the tetragonal Si3Ge (112) [diamond structure (110)]/tetragonal AgGaS2 (101) interface was studied in ML-r2SCAN+rVV10 with HSE06 band edges, where its valence offset (film less substrate) equals 1.20 eV.
Within ML-r2SCAN+rVV10 with HSE06 band edges, the hexagonal CrSi2 (10-10)/orthorhombic Ta3N5 (001) interface is found to have a valence offset (film less substrate) of 1.73 eV.
Cmc21 SrBi2Ta2O9(100) on P63/mmc MoSe2(0001) was studied in ML-r2SCAN+rVV10 with HSE06 band edges, where its valence offset (film less substrate) equals -2.69 eV.
Fm-3m YN(100) on P63mc InN(10-10) was studied in ML-r2SCAN+rVV10 with HSE06 band edges, where its valence offset (film less substrate) equals 0.70 eV.